# Machine-learning estimates for known or invented materials

tetragonal Zr2Co5GeSi2 (P4/mbm, No. 127) was studied in ML-r²SCAN, where its plasma frequency equals 2.60 eV.
orthorhombic LaGa5Si7W3 (Cmmm, No. 65) was studied in ML-r²SCAN, where its plasma frequency equals 2.48 eV.